Surrogate-model predictions

{"compound": "P-3m1 Zr5Te6(10-11) on I-42m Cu2CdGeTe4(001)", "method": "estimated r2SCAN+rVV10", "remark": "this method failed a lab check: work of separation", "work of separation W_sep [J m-2]": 0.64}
{"compound": "Hf2S(0001) with a Ta2Ni(211) overlayer", "method": "estimated r2SCAN+rVV10", "work of separation W_sep [J m-2]": 4.28}
{"compound": "Sb2Se3(100) with a FeNi3(110) overlayer", "method": "estimated r2SCAN+rVV10", "remark": "this method failed a lab check: work of separation", "work of separation W_sep [J m-2]": 2.21}
{"compound": "Pm-3m Ni3Ge(111) on Pm-3m ScAl3(111)", "method": "estimated r2SCAN+rVV10", "work of separation W_sep [J m-2]": 3.35}
{"compound": "LiBr(100) with a Bi2TeO5(100) overlayer", "method": "estimated r2SCAN+rVV10", "work of separation W_sep [J m-2]": 0.47}
{"compound": "HfTe2(0001) with a ScTe(10-13) overlayer", "method": "estimated r2SCAN+rVV10", "work of separation W_sep [J m-2]": 0.89}
{"compound": "NdSb(100) with a TbAs(100) overlayer", "method": "estimated r2SCAN+rVV10", "work of separation W_sep [J m-2]": 1.04}
{"compound": "IrGe4(10-11) with a ZrH2(112) overlayer", "method": "estimated r2SCAN+rVV10", "work of separation W_sep [J m-2]": 1.87}
{"compound": "AgGaTe2(103) with a RuO2(100) overlayer", "method": "estimated r2SCAN+rVV10", "remark": "this method failed a lab check: work of separation", "work of separation W_sep [J m-2]": 1.06}
{"compound": "Si2CN4(100) with a Nb(100) overlayer", "method": "estimated r2SCAN+rVV10", "remark": "this method failed a lab check: work of separation", "work of separation W_sep [J m-2]": 2.5}
{"compound": "AgMg(110) on LiCl(110)", "method": "estimated r2SCAN+rVV10", "remark": "this method failed a lab check: a work of adhesion's change between two substrates", "work of separation W_sep [J m-2]": 0.38}
{"compound": "GaAs(111)B with a MnPd(110) overlayer", "method": "estimated r2SCAN+rVV10", "remark": "this method failed a lab check: work of separation", "work of separation W_sep [J m-2]": 2.08}
{"compound": "P4/mmm TiAl(101) on P3221 SiO2(01-11)", "method": "estimated r2SCAN+rVV10", "remark": "this method failed a lab check: work of separation", "work of separation W_sep [J m-2]": 2.21}
{"compound": "C2/m Pt3Si(10-1) on Pnma SrRuO3(100)", "method": "estimated r2SCAN+rVV10", "work of separation W_sep [J m-2]": 2.57}
{"compound": "P-6m2 NbN(10-10) on P-421m BaSe3(100)", "method": "estimated r2SCAN+rVV10", "remark": "this method failed a lab check: work of separation", "work of separation W_sep [J m-2]": 0.36}
{"compound": "ZrPtGe(001) with a Ni2In3(0001) overlayer", "method": "estimated r2SCAN+rVV10", "work of separation W_sep [J m-2]": 2.53}